Machine-learning estimates, not calculations

Within estimated r²SCAN+rVV10, Li3PO4(100) grown on RuP2(010) is found to have a work of separation of 0.77 J/m².
Within estimated r²SCAN+rVV10, PtCoO2(01-12) grown on BaPd(111) is found to have a work of separation of 1.95 J/m².
NiAl(110) bonded to C49-structured ZrSi2(001) was studied in estimated r²SCAN+rVV10 (remark: this method has passed no lab check, and failed one on pairs that react), where its work of separation equals 2.71 J/m².
Within estimated r²SCAN+rVV10, NiAl(110) bonded to B-ended aluminium diboride-structured MgB2(10−14) (remark: this method has passed no lab check, and failed one on pairs that react) is found to have a work of separation of 2.16 J/m².
Within estimated r²SCAN+rVV10, Bi2Ru2O7(100) grown on Mo(100) is found to have a work of separation of 3.9 J/m².
AlP(110) grown on Sr2GeSe4(100) was studied in estimated r²SCAN+rVV10, where its work of separation equals 0.58 J/m².
RuAl(110) grown on SrNb4O6(001) was studied in estimated r²SCAN+rVV10, where its work of separation equals 1.67 J/m².
ZrMo2(110) grown on Dy2O3(110) was studied in estimated r²SCAN+rVV10 (remark: this method failed a lab check: work of separation), where its work of separation equals 2.29 J/m².